Surrogate-model predictions

1. polar orthorhombic HfO2, As on the O sublattice next to one N atom in place of a host O atom: ML-predicted HSE06 binding energy for all-neutral constituents 1.88 eV
2. 4H-SiC [P63mc], C at an interstitial site and a single Se atom replacing Si on neighbouring sites: ML-HSE06 binding energy (Fermi level at the conduction band's bottom) 2.04 eV